Surrogate-model predictions

| compound | theory | remark | interfacial work of separation [J/m²] |
|---|---|---|---|
| Y(0001) in contact with SiC(11−20) (4H structure) | ML-r2SCAN+rVV10 | this method failed its lab check | 3.34 |
| GaSe(0001) (P-6m2) covered by cubic Cu3VSe4(110) | ML-r2SCAN+rVV10 | - | 0.35 |
| cubic ErAuSn(110) covered by orthorhombic Bi2Al4O9(100) | ML-r2SCAN+rVV10 | - | 1.33 |
| cubic SrSe(100) covered by cubic LiF(100) | ML-r2SCAN+rVV10 | - | 0.33 |
| Pm-3m YZn(110) on I41md TaAs(103) | ML-r2SCAN+rVV10 | - | 2.62 |
| cubic YRh2(110) covered by hexagonal Ti2AlN(0001) | ML-r2SCAN+rVV10 | - | 4.6 |
| cubic Al(100) covered by cubic HoMg(100) | ML-r2SCAN+rVV10 | - | 2.42 |
| tetragonal CuInS2(101) covered by cubic TmIn3(111) | ML-r2SCAN+rVV10 | this method failed a lab check: work of separation | 1.24 |
| cubic Rh(111) covered by tetragonal ZrSiS(001) | ML-r2SCAN+rVV10 | - | 2.13 |
| Ir(001) in contact with MoB2(01−12) (rhombohedral MoB2 type) | ML-r2SCAN+rVV10 | this method has passed no lab check, and failed one on pairs that react | 5.03 |
| cubic SnTe(111) covered by trigonal MgBr2(0001) | ML-r2SCAN+rVV10 | - | 0.16 |
| orthorhombic CaTi2O4(001) covered by hexagonal Er(0001) | ML-r2SCAN+rVV10 | - | 2.55 |